Surrogate-model predictions

hafnon, HfSiO4, +5 state of mobile interstitial Sb by estimated r2SCAN -> activation energy for migration 1.8 eV
hexagonal La2O3 (space group P-3m1), nearest-neighbor pair of nitrogen substituting for oxygen and beryllium substituting for lanthanum by ML-estimated HSE06 -> binding energy of the neutral pair 1.63 eV
m-HfO2, P on Hf's site next to Sr on Hf's site by ML-predicted HSE06 -> neutral complex dissociation energy 4.25 eV
cuprite Cu2O, Br_i [+1] by ML-r2SCAN -> hopping barrier for long-range diffusion 0.37 eV
h-BN (space group P63/mmc), N at a site normally held by B as a nearest neighbour of the Ga_B substitutional defect by surrogate HSE06 (remark: shallow levels aren't counted) -> energy of the +2/+1 transition below the conduction band bottom 5.2 eV
wurtzite GaN (space group P63mc), aluminum substituting for gallium paired with substitutional lanthanum on the gallium sublattice by ML-estimated HSE06 (remark: shallow levels aren't counted) -> transition level above valence band (+1/0) 0.22 eV
zinc-blende InP (space group F-43m), nearest-neighbour configuration of Ga occupying one P site and an extra F atom between lattice sites by ML-HSE06 (remark: shallow levels aren't counted) -> -1/-2 charge-state transition energy above the VBM 1.3 eV
zinc-blende ZnSe, complex of substitutional molybdenum on the zinc sublattice and a nickel atom at an interstitial site by ML-predicted HSE06 (remark: shallow levels aren't counted) -> transition level for +1/0 relative to the VBM 1.27 eV